Surrogate-model predictions:

ML-HSE gives Ni2ZnSiSe2S2 in C2 a formation energy of -0.6 eV/atom.
ML-r²SCAN gives a-Sc17.8Si16.7Ti1.8O63.7 (remark: a learned potential made the glass) a predicted gap with tail states of 3.7 eV.
ML-HSE06, on the structure from r2SCAN+U predicts that La8Gd8Al16O47 in Pm has an electronic permittivity in HSE06 of 4.2.
ML-r2SCAN+rVV10 with HSE06 band edges predicts that Pb(110)/1L-Bi2Se3 (remark: this method failed a lab check) has an electron barrier of -0.8 eV.